Estimates, from a fitted model

# ML-estimated fundamental band gap [electronvolts]
K2ZnSi3S8, 4.13
HfS1.8Te0.2, 1.11
Ag2Si2Hg3S8, 2.34
Gd3Zn0.5Ge0.08Si0.92S7 (space group P63), 2.83
yttrium manganese iron oxide (YMn0.93Fe0.07O3), 1.35
La5Zn2P2S9Cl7, 3.23
strontium dysprosium platinum oxide (SrDy4Pt4O15), 1.97
K2CdSiS4, 3.50
Ni0.9Co0.1H2O2 (space group P-3m1, no. 164), 3.24
magnesium titanium selenide (Mg3TiSe7), 1.15
Li3Zn0.7Cu0.3B5O10, 3.38
Ag2Hg3O4 (space group C2/c), 1.83
copper zinc tin oxide (Cu2ZnSnO4), 1.65
Al0.83Fe0.17O2H, 3.62
Eu3In2P3.76Si0.24, 0.44
silver sodium iridium sulfide (Ag0.96Na0.04IrS2), 1.20
strontium manganese oxide (SrMnO2), 2.68
barium niobium oxide (BaNb4O11), 3.32
Y4Sn(SeS)4, 1.56
Na0.99K0.01Ag3Zr2O6, 3.41
lutetium thulium vanadium oxide (Lu0.22Tm0.78VO4), 3.66
Ag2Se0.01S3.99SiZn, 3.20
LiSb0.09Ta0.91O3, 4.35
tin lead selenide (Sn0.53Pb0.47Se), 0.23